# Estimates from a network trained on simulations

Within ML-r²SCAN with HSE06's shift, melt-quenched amorphous Zn-Ti-In-W-O (cation ratio Zn:Ti:In:W = 56:26:11:7) (remark: a learned potential made the glass; this method failed a lab check) is found to have an estimated Tauc gap of 3.76 eV.
Within ML-r²SCAN+rVV10, PtAu2F8 (P-1) is found to have a compression modulus of 40.8 GPa.
the cubic AlP(110)/orthorhombic SrGa$_2$Te$_4$(010) interface was studied in ML-r²SCAN+rVV10 with HSE06 band edges, where its valence band offset ΔE$_v$ (positive if lower in SrGa$_2$Te$_4$) equals -0.87 eV.
Cu6Ge5 (C2/c) was studied in ML-LDA, where its compression modulus equals 127 GPa.
BaPbS2O7 (Cm) (at 300 K) was studied in ML-r²SCAN, where its lattice thermal conductivity κ$_{pure}$ of isotopically pure material equals 0.75 W/m·K.
Interstitial Cl in Ca3PCl3 (Pm-3m) (in the growth that favours it most) was studied in ML-r²SCAN+rVV10 with HSE06 band edges (remark: further charges may be stable), where its formation energy (E$_F$ = E$_g$/2) equals 1.38 eV.
Within ML-r²SCAN with HSE06 band edges, antimony on the germanium site in monoclinic Ge(SO$_3$)$_2$ (P2$_1$/c, no. 14) (remark: further charges may be stable) is found to have an acceptor ionization energy (0/1-) of 3.33 eV.
monoclinic Tl$_3$NaCe$_2$O$_6$ (C2/m, no. 12) was studied in ML-r²SCAN, where its electron effective mass m* equals 22.1 m_e.
Nickel on the yttrium site in monoclinic Y$_2$MoO$_4$(TeO$_3$)$_2$ (P2$_1$/c, no. 14) was studied in ML-DD-RSH-CAM (remark: further charges may be stable), where its (1+/0) thermodynamic transition level above the valence band edge equals 0.60 eV.
Within ML-r²SCAN, a (101)-oriented surface of tetragonal Sr$_2$Nb$_6$OF$_{16}$ (I4/m, no. 87) is found to have an ionization potential of 4.17 eV.
Fm-3m KCl(100) on P21/c LaTaO4(100) was studied in ML-r²SCAN+rVV10 with HSE06 band edges, where its valence band offset ΔE$_v$ (positive if lower in LaTaO$_4$) equals -0.58 eV.
Cu2ZnSiSe4 (I-42m) was studied in ML-r²SCAN (remark: without LO-TO splitting), where its highest-frequency Γ mode without LO–TO splitting equals 406 1/cm.